# Surrogate-model predictions for known or invented materials (not calculations)

ML-r2SCAN+rVV10 with HSE06 band edges run on P-6m2 TaN(10-10) on P21/c GeS2(001) (remark: this method failed a lab check) finished: electron barrier = 1.8 eV
ML-r2SCAN+rVV10 run on NdBrF2 in R-3m finished: mean electron mass = 1.8 electron masses